Machine-learning estimates, not calculations

When a complex of Ag at a site normally held by Zn and the Sr-on-Zn substitution at nearest-neighbour separation in wurtzite ZnO is calculated with ML-HSE06, the energy released by the reaction Ag_Zn(+1) + Sr_Zn(0) → Ag_Zn–Sr_Zn(+1) is 0.09 eV.

When Ti on Cd's site next to interstitial Cl in zinc-blende CdTe is calculated with ML-HSE06, the binding energy of the complex formed via Ti_Cd(+2) + Cl_i(-1) → Ti_Cd–Cl_i(+1) is 0.83 eV.